{"formula": "Mn1 O11 Si6 Y2 (210)", "sg": "Pm-3n, no. 223", "xc": "ML-PBEsol", "surface energy [J/m²]": 0.73}
{"formula": "junction between Si1−xGex (x = 0.90625) and AlxGa1−xAs (x = 0.1875), (001) orientation, at the in-plane lattice constant of GaAs", "xc": "ML-HSE06+SOC", "remark": "this method failed a lab check", "hole barrier from the first layer into the second [eV]": 0.63}
{"formula": "Cs2 F12 Fr2 Ga2 Na1 Rb1", "sg": "P-3m1, no. 164", "xc": "ML-r²SCAN", "static dielectric constant": 7.3}
{"formula": "molybdenum ditelluride monolayer contacted by zirconium(0001)", "xc": "ML-r2SCAN+rVV10 with HSE06 band edges", "remark": "this method failed a lab check", "electron barrier [eV]": 0.58}
{"formula": "amorphous Al80Sc13Y7 oxide", "xc": "ML-r2SCAN+rVV10", "remark": "a learned potential made the glass", "density [g/cm³]": 3.41}
{"formula": "Ga1 Li1 Mg1 S3", "sg": "Cm, no. 8", "case": "Ga-on-Mg antisite (Ga_Mg)", "xc": "ML-HSE06", "remark": "further charges may be stable", "transition level above valence band (+1/0) [eV]": 3.38}
{"formula": "Fe1 Li1 Sn1 (001)", "sg": "P4/nmm, no. 129", "xc": "ML-r²SCAN", "work function [eV]": 3.32}
{"formula": "anti-bixbyite Mg3P2", "case": "S atom occupying a P lattice site (S_P)", "xc": "ML-r2SCAN with HSE06 band edges", "remark": "further charges may be stable", "transition level above valence band (+1/0) [eV]": 2.25}